| compound | functional | remark | conduction-band edge of In0.6875Ga0.3125As0.375Sb0.625 above that of AlAs0.5Sb0.5 [eV] |
|---|---|---|---|
| AlAs0.5Sb0.5/In0.6875Ga0.3125As0.375Sb0.625 on In0.482Al0.518As(001) | ML-HSE06 with spin–orbit coupling | this method failed a lab check | -0.57 |